Machine-learning estimates, not calculations

Crystal, Space group, Case, Method, Remark, Charge-state transition level (+/2+) referenced to the VBM [eV]
monoclinic HfO2, P21/c, In on Hf's site next to interstitial Mn, surrogate HSE06 hybrid DFT, shallow levels aren't counted, 2.24